Estimates, from a fitted model

Columns: ML-estimated volume per atom V₀ [Å³ per atom]; ML-estimated heat of formation [eV/atom]; ML-estimated thermal conductivity κ [W/(m K)]; ML-estimated highest Raman-active frequency [cm⁻¹]
Zr<sub>5</sub>Tm<sub>9</sub>B<sub>5</sub> [No. 85] 22, -0.40, 12.9, 450
TlIF<sub>6</sub> 17.6, -1.57, 0.51, 587
PdLaSi<sub>2</sub> 19.3, -0.89, 21.9, 372
In<sub>2</sub>Ce<sub>3</sub>P<sub>4</sub> 25, -1.18, 2.06, 300
TlLiAsHO<sub>3</sub> 14.8, -1.37, 0.85, 1542
Ti<sub>4</sub>CsH<sub>4</sub>BrN<sub>2</sub>O<sub>3</sub> 13.7, -1.69, 2.30, 1843
Bi<sub>3</sub>Sc<sub>4</sub>I<sub>21</sub> 41, -0.91, 0.52, 225
PdH<sub>2</sub>C<sub>3</sub>BrN<sub>2</sub>F<sub>2</sub> 14.8, -0.37, 1.72, 3127